Estimates for ideal, clean interfaces

{"compound": "OsP2 (001)/CuSbS2 (001) interface", "method": "surrogate r2SCAN+rVV10", "work of separation [J/m²]": 1.36}
{"compound": "ScGe2 (010)/Ag (111) interface", "method": "surrogate r2SCAN+rVV10", "work of separation [J/m²]": 1.93}
{"compound": "Au (111)/SrPd2 (111) interface", "method": "surrogate r2SCAN+rVV10", "work of separation [J/m²]": 2.16}
{"compound": "Fe3Si (100)/NaCl (100) interface", "method": "surrogate r2SCAN+rVV10", "remark": "this method failed a lab check: work of separation", "work of separation [J/m²]": 0.45}